## Dy2Ta8FeNi8Ir3 (space group P4/mmm)
ML-r²SCAN results
shear wave velocity: 2.26 km/s

## F₆InRuTc (space group P2₁/m, no. 11)
ML-r2SCAN+U results
shear wave velocity: 1.68 km/s

## NiRh₆V (space group P4/mmm, no. 123)
ML-r²SCAN results
shear wave velocity: 3.50 km/s

## Ag₄Ca₃PdSb₄Si₃ (space group P4̄m2, no. 115)
ML-r²SCAN results
shear wave velocity: 1.77 km/s

## Ir₄MoN₂Sn₈ (space group Cm, no. 8)
ML-r²SCAN results
shear wave velocity: 2.39 km/s

## ErLuTaVIr8 (space group P3m1)
ML-r²SCAN results
shear wave velocity: 2.52 km/s

## Ba3InTi2O9 (space group P-3m1)
ML-r²SCAN results
shear wave velocity: 3.61 km/s

## AgC₂MgSe₆ (space group P1̄, no. 2)
ML-r²SCAN results
shear wave velocity: 1.63 km/s